ML estimates for known or invented materials (not first-principles results).

Compound & Theory & Remark & E$_c$ − E$_F$ at the interface [eV] \\
\hline
Td-WTe$_2$/single-layer zirconium trisulfide junction & ML-r²SCAN+rVV10 with HSE06 band edges & this method failed a lab check & 0.2 \\